PbSi₂ (C2/m, #12), (510) face; ML-r²SCAN; surface energy: 0.64 J/m2
face-centered cubic Pt(111) grown on ScSi₃(110) [Pm3̄m]; ML-r²SCAN+rVV10 (remark: this method failed a lab check); work of separation: 4.61 J/m²
gold containing dissolved scandium at 650 kelvin; ML-r²SCAN; free energy of segregation to grain boundaries: -0.15 eV
orthorhombic Bi₂O₂S(021) grown on cubic GaAs(100); ML-r²SCAN+rVV10 (remark: this method failed a lab check); work of separation: 0.78 J/m²
Sc₅As₄Te (R3̄m, #166), Te diffusing interstitially, path: the easiest; ML-r²SCAN on a learned potential's paths; migration barrier: 0.48 eV
As₂Se₂O (R3̄m, #166); ML-r²SCAN; electronic permittivity by r2SCAN: 18.3
TiIrSb (F4̄3m, #216), Hᵢ, in the growth that favours it most; ML-r²SCAN with HSE06 band edges (remark: further charges may be stable); formation energy with Fermi level in mid gap: 1.72 eV
amorphous Sb94Al6 oxide; ML-r²SCAN (remark: a learned potential made the glass); formation energy: -1.83 eV/atom
Bi₂SeS₂ (P321, #150); ML-rev-vdW-DF2; energy of formation: -0.36 eV/atom
Ta₂Co₆C (Fm3̄m, #225), (111) face; ML-r²SCAN; surface energy: 2.50 J/m2
P6222 TaGe2(10-10) on Pm-3m BaSnO3(100); ML-r²SCAN+rVV10 (remark: this method failed a lab check); work of separation: 2.44 J/m²
Cs2Sr3CeO6 (I41/a); ML-HSE06; predicted band gap: 4.03 eV
Ge₀.₂₃As₀.₁₃Te₀.₆₄ glass; ML-r²SCAN+rVV10 (remark: a learned potential made the glass); formation energy: 0.08 eV/atom
Hf3B2P (P63/mmc); ML-r²SCAN; energy of formation: -0.95 eV/atom
Mn2ScNbO6 (P1); ML-r²SCAN+U, with HSE06's ε∞; static permittivity: 26.3
Sr₃Ge₂B₄O₁₃ (Pnma, #62); ML-HSE06; electronic permittivity: 2.79